| formula | space group | system | theory | result |
|---|---|---|---|---|
| tetragonal Cs6Y4Mg10Mo9O46 | P4bm | - | ML-r²SCAN | hole mass 5.2 m_e |
| tetragonal gold | I4/mmm | Ge as a dilute alloying solute | ML-r²SCAN | heat of solution from its element 0.65 eV |
| Ag/AlGaN2 (0001) Schottky contact | - | - | ML-r²SCAN | interface energy 1.66 J/m² |
| Y4GeS4 | C2/m | (101) surface | ML-r²SCAN | work function 3.82 eV |
| hexagonal Al4Ga3Ni21Bi2 | P-62m | - | ML-r²SCAN | formation energy -0.22 eV/atom |
| C12H30Cl2N2NiO6 | P-1 | - | ML-r²SCAN+rVV10 | bulk modulus 15.5 GPa |
| triclinic Y7HfW4N16 | P-1 | (02-1) face | ML-r²SCAN | ionization potential 3.55 eV |
| tetragonal YInBi2 | P4/mmm | - | ML-r²SCAN+rVV10 | formation energy -0.47 eV/atom |